At the ML-DFT (r2SCAN) level, the crystalline Ti3TaC4/a-Al2O3 interface (remark: a learned potential made the glass; this method failed a lab check) shows an effective gate work function φm,eff of 4.28 eV. At the ML-DFT (r2SCAN) level, the GaNb/a-HfO2 interface, with 4.5 interfacial O atoms per nm² (remark: a learned potential made the glass; this method failed a lab check) shows an effective gate work function φm,eff of 4.46 eV.